Estimated by a model fitted to DFT

compound & system & theory & binding energy (positive if they attract) (Si_Hf(-2) + Be_i(0) → Si_Hf–Be_i(-2)) [eV] \\
\hline
baddeleyite-type HfO2 & Be–Si complex (Be_i–Si_Hf) & surrogate HSE & 1.38 \\